ML-r²SCAN+rVV10 gives Ag3Ni3GaInSeS [No. 40] a C13 of 74 GPa.
ML-r²SCAN gives WNb8 [No. 139] a C13 of 147 GPa.
ML-r²SCAN gives TiCa2O4 [No. 139] a C13 of 90 GPa.
ML-r²SCAN gives RaCo4Mg2As3 [No. 115] a C13 of 47 GPa.
ML-r²SCAN+rVV10 predicts that La6CAs2Te3 [No. 12] has a C13 of 48 GPa.
ML-r²SCAN gives AgPd3Ba4 [No. 123] a C13 of 24 GPa.
ML-r²SCAN predicts that Au3Fe3Al14Ca2 [No. 35] has a C13 of 54 GPa.
ML-r²SCAN gives Si2Co6Cr [No. 164] a C13 of 110 GPa.